Approximate values: calculated results with some random noise added.

Evaluating the rigid work of separation for the hafnium oxide–crystalline Mo<sub>3</sub>TaC<sub>4</sub> interface, interfacial oxygen 4.5 nm⁻² (remark: a learned potential made the glass) with approximate DFT (r2SCAN) gives about 3.06 J/m^2.
For a system consisting of the alumina–crystalline MoW interface, interfacial oxygen 4.5 nm⁻² (remark: a learned potential made the glass), the approximate DFT (r2SCAN) rigid work of separation is 2.09 J/m^2.
As for 1L tin monosulfide/tungsten(110) (remark: the sheet didn't stay whole), the unrelaxed W<sub>sep</sub> with approximate r2SCAN+rVV10 comes out at about 3.35 J/m^2.
For 1L palladium disulfide/silver(100), the approximate r2SCAN+rVV10 unrelaxed W<sub>sep</sub> is about 0.2 J/m^2.
Checked the approximate r2SCAN+rVV10 unrelaxed W<sub>sep</sub> for 1L gallium selenide/palladium(110) and got 1.49 J/m^2.
For a system consisting of the hafnium oxide–crystalline TiWC<sub>2</sub> interface (remark: a learned potential made the glass), the approximate DFT (r2SCAN) rigid work of separation is 1.33 J/m^2.
Applied to 1L tin monosulfide/rhodium(100) (remark: the sheet didn't stay whole), approximate r2SCAN+rVV10 gives the unrelaxed W<sub>sep</sub> as about 3.1 J/m^2.
Evaluating the unrelaxed W<sub>sep</sub> for 1L molybdenum diselenide/tantalum nitride (100) with approximate r2SCAN+rVV10 gives about 1.6 J/m^2.
For the silica–Sb<sub>3</sub>Fe interface (remark: a learned potential made the glass), the approximate DFT (r2SCAN) rigid work of separation is 0.07 J/m^2.
As for the hafnium silicate–crystalline Hf<sub>3</sub>ZrN<sub>4</sub> interface, interfacial oxygen 7 nm⁻² (remark: a learned potential made the glass), the rigid work of separation with approximate DFT (r2SCAN) comes out at 4.09 J/m^2.
Note that the approximate DFT (r2SCAN) rigid work of separation for the hafnium silicate–crystalline HfTaC<sub>2</sub> interface, interfacial oxygen 4.5 nm⁻² (remark: a learned potential made the glass) is about 1.28 J/m^2.
Approximate r2SCAN+rVV10 puts the unrelaxed W<sub>sep</sub> for 1L bismuth oxychloride/rhodium ditelluride at 0.07 J/m^2.
System: the alumina–Sc<sub>3</sub>Ti interface (remark: a learned potential made the glass); functional: approximate DFT (r2SCAN); rigid work of separation: 4.43 J/m^2.
At the approximate DFT (r2SCAN) level, the rigid work of separation for TiZr on amorphous ZrO2 (remark: a learned potential made the glass) is 4.73 J/m^2.
Result for 1L germanium selenide/Td-MoTe<sub>2</sub>, approximate r2SCAN+rVV10 level, unrelaxed W<sub>sep</sub>: about 0.42 J/m^2.
For the rigid work of separation for the zirconia–crystalline Ti<sub>3</sub>HfN<sub>4</sub> interface, interfacial oxygen 4.5 nm⁻² (remark: a learned potential made the glass), the approximate DFT (r2SCAN) value is 5.07 J/m^2.
